Please note that all values here are machine-learned estimates of the indicated method's results, not actual calculations or measurements. Some random noise has been added.

The ML-predicted HSE06 hybrid DFT number for the neutral-interstitial binding energy of a single titanium interstitial attached to a vacant site bordered by two Te in substitutional positions in Si-I is 1.9 eV.
Property: interstitial binding energy (relative to the existing neutral cluster and a distant neutral interstitial, positive if bound); system: an extra oxygen atom between lattice sites attached to a monovacancy with one Ga substituted in its first shell in diamond-cubic Ge (Fd-3m); ML-predicted HSE06 hybrid DFT value: 2.30 eV.
System: N on Si's site next to Sc on Si's site in zinc-blende SiGe (F-43m, an ordered alloy); functional: ML-predicted HSE06 hybrid DFT; association energy for neutral pair from neutral constituents (positive = bound): 1.6 eV.
At the ML-predicted HSE06 hybrid DFT level, the binding energy Eb for neutral defects (positive if bound) for a defect pair of a Cl dopant on a N site and a Hf dopant on a B site in h-BN (P6_3/mmc, hexagonal) is about 4.0 eV.
The separation energy per unit area (after relaxation, impurity kept on the side that minimizes the energy) for a layer of Rh(111) on a substrate of olivine-structured BeAl2O4(100) with magnesium at 8.3 atoms per nm² sandwiched between them (remark: not checked against measurements), according to ML-predicted r2SCAN meta-GGA, is 2.4 J m-2.
With ML-predicted HSE06 hybrid DFT, the E_bind for neutral defects (> 0 is attractive) for a nearest-neighbor Au_Si–Au_i pair in elemental silicon-I is 1.36 eV.
If ML-predicted HSE06 hybrid DFT is used for the complex formed by a strontium monovacancy and a substitutional chromium impurity at the strontium site (VSr–CrSr) in antiferrodistortive strontium titanate, the resulting Eb (neutral pair from neutral constituents, energy cost of separating the pair) is 2.7 eV.
The best-site segregation energy that ML-predicted r2SCAN meta-GGA assigns to selenium at a site normally held by Ge at the junction of V (bcc) and Ge(110) (remark: an idealized interface) is about -3.0 eV.
Method: ML-predicted HSE06 hybrid DFT; property: binding energy (positive if they attract) (between neutral defects); structure: a nearest-neighbor Bi_N–Nbᵢ pair in β-Si₃N₄ (P6₃/m, No. 176); value: 0.0 eV.
At the ML-predicted r2SCAN meta-GGA level, the dopant segregation energy (positive if the dopant prefers the semiconductor interior to every interface site) for amorphous Zr0.8Sc0.2O1.9 on Ge(001) with a substitutional boron atom at the interface (remark: an idealized interface; a learned potential made the glass) is -1.7 eV.
ML-predicted HSE06 hybrid DFT puts the E_b for neutral pair from neutral constituents (positive means attraction) for a substitutional Ge atom complexed with a substitutional S atom in diamond cubic elemental silicon (#227) at 0.2 eV.
With the ML-predicted HSE06 hybrid DFT functional, the binding energy (positive if they attract) (between neutral defects) for the indium–titanium complex (In_Si–Ti_i) in β-silicon nitride works out to 4.46 eV.
When a pair made of Nb at an interstitial site and Co at the B position (Nb_i–Co_B) in zinc-blende BN is treated with ML-predicted HSE06 hybrid DFT, the binding energy (positive if they attract) (between neutral defects) is about 4.60 eV.
The value we adopt for the ML-predicted r2SCAN meta-GGA work of separation after relaxation of the interface between Cd(0001) and lithium niobate-structured LiTaO3(11-20) containing carbon at an areal density of 11.1 nm^-2 (remark: not checked against measurements) is 0.1 J m-2.
